Estimates for ideal, clean interfaces

anti-CdI2-structured Ta₂C(011̄2) covered by Li(110) by surrogate r²SCAN+rVV10 (remark: this method has passed no lab check, and failed one on pairs that react) -> work of separation (WoS) 2.26 J/m^2
TaN(101̄1) (P6̄2m) on a Cu₂ZnSnS₄(100) (I4̄) substrate by surrogate r²SCAN+rVV10 (remark: this method failed a lab check: work of separation) -> work of interfacial separation 1.99 J/m^2